Within ML-DFT (r2SCAN), the (112) surface of RbSb2O4(PO4) (C2/c) is found to have a surface energy per unit area of 0.9 J m-2.
The (11̄1) surface of Cr₈GeGa₇ (P1̄) was studied in ML-RPBE, where its OH adsorption energy (RPBE) equals -0.4 eV.
Within an ML model of the study of a defect (r2SCAN, against HSE06's band edges), Nd on Cu's site in RbCuHgHfO4 (P2/m) (remark: further charges may be stable) is found to have a defect formation enthalpy at mid-gap EF under the growth conditions most favourable to the defect of 3.8 eV.
Within ML-DFT (r2SCAN), the (110) surface of Sr₉NpNb₆B₄Sb₃O₄₀ (P1̄) is found to have an ionisation energy of 4.8 eV.
Ir₆Sn₂B (Fm3̄m) was studied in ML-DFT (r2SCAN), where its incompressibility equals 276 GPa.
Within ML-hybrid DFT (HSE06), LiLaAl (I4mm) is found to have an estimated E_gap of 0.0 eV.
BaSr₂(AsO₄)₂ (R3̄m) was studied in ML-hybrid DFT (HSE06), where its ε∞ equals 3.1.
Within ML-DFT (r2SCAN), Cs3HgF6 (P21/c) is found to have a r2SCAN electronic dielectric constant of 2.7.
Within ML-r2SCAN+rVV10, Te-Se-P glass (40 at.% Se and 13 at.% P, balance Te) (remark: a learned potential made the glass) is found to have a formation energy of 0.1 eV/atom.
Cs₂MnO₄ (Pnma) was studied in ML-hybrid DFT (HSE06), where its estimated E_gap equals 2.0 eV.
Within ML-DFT (r2SCAN), ZrPdAl2 (P4/mmm) is found to have a shear elastic modulus of 68 GPa.
Within ML-r2SCAN+rVV10, S-Sb-Ge glass (17 at.% Sb and 9 at.% Ge, balance S) (remark: a learned potential made the glass) is found to have a formation energy of -0.1 eV/atom.
Si₃₁.₂Zr₆.₂La₁.₆O₂₈.₇N₃₂.₃ glass was studied in ML-DFT (r2SCAN) (remark: a learned potential made the glass), where its DC dielectric constant equals 10.
Within ML-DFT (r2SCAN), CsSO₂F (Pnma) is found to have an incompressibility of 15 GPa.
silicon yttrium tantalum oxide glass (Si₀.₅₇Y₀.₃₄Ta₀.₀₉O₁.₈₇₅) was studied in ML-hybrid DFT (HSE06) (remark: a learned potential made the glass), where its estimated energy gap including band tails equals 5.5 eV.
A nickel-on-lanthanum antisite defect in La₄Zn₂NiPtS₁₀ (C222) was studied in ML-hybrid DFT (HSE06) (remark: further charges may be stable), where its ε(0/+1) − Ev equals 0.0 eV.